ML estimates for real and hypothetical materials (not calculations).

Within ML-r2SCAN+rVV10 with HSE06 band edges, a rhombohedral Bi3Se4(0001) contact to cubic ScF3(110) (remark: this method failed a lab check) is found to have a barrier height ΦBn of 1.8 eV. a β-W(100) contact to cubic La2O3(110) was studied in ML-r2SCAN+rVV10 with HSE06 band edges (remark: this method failed a lab check), where its barrier height ΦBn equals 1.1 eV. an orthorhombic AuSn4(001) contact to orthorhombic Rh2S3(010) was studied in ML-r2SCAN+rVV10 with HSE06 band edges (remark: this method failed a lab check), where its barrier height ΦBn equals 0.5 eV. Within ML-r2SCAN+rVV10 with HSE06 band edges, a L12 CuAu3(110) contact to cubic ZrO2(111) (remark: this method failed a lab check) is found to have a barrier height ΦBn of 1.4 eV. a tetragonal W2B(001) contact to tetragonal SrTiN2(001) was studied in ML-r2SCAN+rVV10 with HSE06 band edges (remark: this method failed a lab check), where its barrier height ΦBn equals 0.0 eV. Within ML-r2SCAN+rVV10 with HSE06 band edges, a hexagonal Ti5Si3(10-10) contact to orthorhombic PbBr2(001) (remark: this method failed a lab check) is found to have a barrier height ΦBn of 0.4 eV. Within ML-r2SCAN+rVV10 with HSE06 band edges, a monoclinic HfTe3(001) contact to GaSe(0001) (P63/mmc) (remark: this method failed a lab check) is found to have a barrier height ΦBn of 1.3 eV. P63/mmc Mg(0001) on P-3m1 Er2O2Se(0001) was studied in ML-r2SCAN+rVV10 with HSE06 band edges (remark: this method failed a lab check; 4f levels left out), where its barrier height ΦBn equals 0.8 eV. Im-3m Na(110) on P4/nmm WO3(001) was studied in ML-r2SCAN+rVV10 with HSE06 band edges (remark: this method failed a lab check), where its barrier height ΦBn equals -0.9 eV. a rhombohedral MoB2(10-14) contact to cubic ZnSe(100) was studied in ML-r2SCAN+rVV10 with HSE06 band edges (remark: this method failed a lab check), where its barrier height ΦBn equals 1.3 eV. a hexagonal Mg(0001) contact to monoclinic SrAl4O7(100) was studied in ML-r2SCAN+rVV10 with HSE06 band edges (remark: this method failed a lab check), where its barrier height ΦBn equals 1.1 eV. a tetragonal ZrH2(112) contact to trigonal La2O3(01-11) was studied in ML-r2SCAN+rVV10 with HSE06 band edges (remark: this method failed a lab check), where its barrier height ΦBn equals 1.2 eV.